V₂P in Fm3̄m, no. 225 | ML-DFT-r2SCAN | total DOS at the Fermi energy: 0.76 per eV per atom
LiSc2O3 in Immm | ML-r2SCAN+rVV10 | total DOS at the Fermi energy: 0.231 per eV per atom
Pt₅As₃ in Pm, no. 6 | ML-r2SCAN+rVV10 | total DOS at the Fermi energy: 0.367 per eV per atom
K₂Zr₂Cu₅Ag₄Se₁₁ in P3m1, no. 156 | ML-r2SCAN+rVV10 | total DOS at the Fermi energy: 0.357 per eV per atom